film of V(110) on In2O3(110) (bixbyite structure) by ML-r2SCAN+rVV10 with HSE06 band edges → n-type Schottky barrier height -0.62 eV
film of Bi(0001) on Sr-terminated SrZrO3(101) (orthorhombic perovskite type) by ML-r2SCAN+rVV10 with HSE06 band edges → n-type Schottky barrier height 2.92 eV
film of AgMg(110) on SiC(110) (zinc blende structure) by ML-r2SCAN+rVV10 with HSE06 band edges → n-type Schottky barrier height 0.67 eV
film of Rh(001) on YAlO3(001) (orthorhombic perovskite type) by ML-r2SCAN+rVV10 with HSE06 band edges → n-type Schottky barrier height 3.89 eV
film of Co(0001) on CaTiO3(001) (orthorhombic perovskite type) by ML-r2SCAN+rVV10 with HSE06 band edges → n-type Schottky barrier height 0.19 eV
Sc(0001) on Ti-ended PbTiO3(100) (tetragonal perovskite structure) by ML-r2SCAN+rVV10 with HSE06 band edges → n-type Schottky barrier height 0.21 eV
Na(110) on Li2SiO3(100) (lithium metasilicate structure) by ML-r2SCAN+rVV10 with HSE06 band edges → n-type Schottky barrier height 1.69 eV
film of Pd(001) on MgWO4(010) (wolframite type) by ML-r2SCAN+rVV10 with HSE06 band edges → n-type Schottky barrier height 1.27 eV